Crystal & Space group & System & Method & Remark & Result \\
\hline
InGa2Ag3Te3S3 & P-1 & Si on Ga's site & ML-r2SCAN with HSE06 band edges & further charges may be stable & transition level above valence band (+1/0) 1.42 eV \\
monoclinic K$_2$SrV$_2$O$_4$(PO$_4$)$_2$ & P2$_1$/c, monoclinic & - & ML-r2SCAN & - & bulk modulus 46.8 GPa \\
single-layer ZrSe$_2$ in contact with Ni(100) & - & - & ML-r2SCAN+rVV10 with HSE06 band edges & this method failed a lab check & electron barrier 0.32 eV \\
rhombohedral Ca$_3$MoO$_6$ & R$\bar{3}$c, rhombohedral & - & ML-r2SCAN+U & - & electron effective mass 2.40 m_e \\
monoclinic nickel rhodite & Cm, monoclinic & neutral O vacancy defect, O-rich chemical potentials & ML-r2SCAN & - & formation energy 2.83 eV \\
melt-quenched amorphous Ag$_{28}$Zn$_7$Se$_{39}$S$_{26}$ & - & - & ML-r2SCAN+rVV10 & a learned potential made the glass & Young's modulus 31.6 GPa \\
trigonal V$_6$Cd$_2$Al$_2$C$_3$ & P$\bar{3}$m1, trigonal & - & ML-PBEsol & - & estimated band gap 0.00 eV \\
CuHgO2 & Pmna & (111) surface & ML-r2SCAN & - & surface energy 0.64 J/m2 \\
melt-quenched amorphous 61.1SiO$_2$–25La$_2$O$_3$–9.7Ta$_2$O$_5$–4.2Al$_2$O$_3$ (mol%) & - & - & ML-r2SCAN & a learned potential made the glass & estimated gap with tail states 4.31 eV \\
W & Pm-3n & dilute As solute & ML-r2SCAN & - & heat of solution from its element 1.48 eV \\
MoO$_3$(100)/SrZn$_2$P$_2$(10$\bar{1}$1), lattice match 2 & - & - & ML-r2SCAN+rVV10 & this method failed a lab check & work of separation 0.64 J/m² \\
Mg3Zn2Te5 & I-4m2 & - & ML-r2SCAN & - & electronic permittivity by r2SCAN 5.94 \\